* vacancy-ordered double perovskite Rb2PtI6: ML-r2SCAN and r2SCAN+rVV10 static dielectric constant κ 8.1
* LaPO4 (space group Pnma): ML-r2SCANh static dielectric constant κ 13.7
* Na3 Pu2 S6 Sc1 (space group No. 12): ML-r2SCAN+rVV10 predicted bandgap 0.66 eV
* Na6 Np2 S23 Si12 (space group No. 57): ML-r2SCAN+rVV10 hole mass 15.0 mₑ
* amorphous Pb76Al12La12 oxide: ML-r2SCAN+rVV10 (remark: a learned potential made the glass) E_form -1.78 eV per atom
* film of LaRu2(100) [Fd-3m] on Li2AgSb(100) [F-43m]: ML-r2SCAN+rVV10 with HSE06 band edges (remark: this method failed a lab check) electron barrier height 0.90 eV
* Cr1 In1 N2 (space group No. 166): ML-PBEsol bulk modulus 215 GPa
* Al1 Ge1 Mg1 N3 (space group No. 4): ML-HSE06+D3 predicted bandgap 4.70 eV
* melt-quenched amorphous Si49As26Sb3Se22 (at.%): ML-r2SCAN+rVV10 (remark: a learned potential made the glass) mass density (ρ) 3.62 g cm⁻³
* Mg2 Mn1 Pd6 (space group No. 14): ML-r2SCAN plasma frequency 3.64 eV
* amorphous Tm0.9Sc0.1O1.09N0.27 on 4H-SiC: ML-r2SCAN with hybrid band edges (remark: a learned potential made the glass; this method failed a lab check; 4f levels left out) ΔE_c (Tm0.9Sc0.1O1.09N0.27 relative to 4H-SiC) -0.08 eV
* (1 0 0) Dy2 O4 Se1 Si1 surface (space group No. 57): ML-r2SCAN surface energy σ 0.82 J/m²